compound & symmetry & functional & average phonon frequency [cm^-1] \\
\hline
MnSiSe3 & R-3 & ML-r2SCAN+rVV10 & 185 \\
FeHfGe & F-43m & ML-r2SCAN & 175 \\
Ta2Ac2GeSb6O19 & Cc & ML-r2SCAN & 321 \\
Mo3FeSc10Li2O22 & Cmcm & ML-r2SCAN+U & 368 \\
AlTlZnTeS3 & P1 & ML-r2SCAN+rVV10 & 195 \\
AuSr2Ba8 & C2/m & ML-r2SCAN & 65.0 \\
RaCsBr3 & Pnma & ML-r2SCAN+rVV10 & 70.6 \\
Al2Cs2Si3O10 & Fdd2 & ML-r2SCAN & 467 \\
Mg3MnSe4 & Pmn21 & ML-r2SCAN+rVV10 & 180 \\
HgAg2SBr2 & Cmc21 & ML-r2SCAN+rVV10 & 113 \\
Zn3WN4 & Pmn21 & ML-r2SCAN & 371 \\
CrMn2Cl5F3 & P1 & ML-r2SCAN+U & 211 \\
AuTi4C3 & P63/mmc & ML-r2SCAN & 360 \\
SnBa2O2S2 & C2/m & ML-r2SCAN & 211 \\
C2H8B2F6LiNCs & Cmcm & ML-r2SCAN+rVV10 & 965 \\
BeAg2GeS4 & Pmn21 & ML-r2SCAN & 231 \\